Surrogate-model predictions

compound; symmetry; system; functional; Eb for (S_{O}-Na_{i})^{5+} from S_{O}^{4+} + Na_{i}^{+} (positive = bound) [eV]
orthorhombic HfO2; Pca21; S-Na pair (S_{O}–Na_{i}); ML-predicted HSE06 hybrid DFT; -0.42